Approximate values: calculated results with some random noise added.

According to approximate dielectric-dependent hybrid with spin–orbit coupling, the electron barrier from the first layer into the second for SrSnO₃/KTa₀.₂₅Nb₀.₇₅O₃, coherently strained to (001)-oriented KTaO₃ (remark: this method failed a lab check: barrier for electrons) equals about -1.10 eV.
In the case of O-vacancy-assisted migration of O-site C in LiTaO₃ (R3c, No. 161, rhombohedral, q=0) (remark: The lowest form's or the saddle's largest moves, in the smaller cell and then in HSE06, add up to over 0.8 Å, so HSE06's value is less sure), the migration barrier (within the (0 0 1) plane) from approximate HSE06 is 1.87 eV.
For YPt₃(111) [Pm3̄m]/SrCl₂(111) [Fm3̄m] (remark: this method failed a lab check: a barrier's change between two metals on one substrate), approximate r2SCAN+rVV10 with HSE06 band edges gives the hole barrier as about 4.0 eV.
The approximate r2SCAN prediction for the vacancy formation energy of Co migration by the vacancy mechanism in Ag (Fm-3m, fcc, on Ag's site, paired with a vacancy of Ag) is about 0.86 eV.
We report the approximate r2SCAN energy relative to the main interface site (in place of Si, in the first atomic layer of Si0.75Ge0.25) for Se replacing Ge or Si at the interface between Si₀.₇₅Ge₀.₂₅ and the Si(001) substrate (1.69×10¹⁴ per cm²) (remark: the alloy is an ordered stand-in) as 0.1 eV.
